Estimates, from a fitted model

# ML-estimated band gap [electron-volts]; ML-estimated characteristic Debye temperature [K]; ML-estimated thermal conductivity [W/m·K]
SrLa₁.₄Sm₀.₆Al₂O₇ 5.37 552 3.3
Bi4Br3O4F 2.82 180 0.9
Cu₀.₅₃Ca₀.₄₇O 1.55 463 7.1
BaLuAgTe₃ 1.43 170 0.80
CsCd₃Ag₅Te₆ 1.23 137 0.28
CuGa₀.₄₇In₀.₅₃S₂ 1.88 306 4.1
BaAg₂SiS₄ 2.40 223 0.54
ZnTiN₂ 2.49 509 10
Ag₂In₂SnS₆ 1.71 217 0.9
Mg2SiS4 (Pnma) 4.27 418 2.4
NaTa₂SbS₁₀ 1.78 203 1.1
Cs6Nd2Zn2SiSe10 2.50 153 0.46
Al₃BiTeP₂O₁₄ 4.22 443 2.2
Sr₆In₂Cu₃Mo₃O₂₁ 1.81 394 2.0
CrC₂(PbO₂)₆ 2.67 211 0.8
Zn₀.₀₈Co₀.₉₂AgF₅ 2.15 257 2.0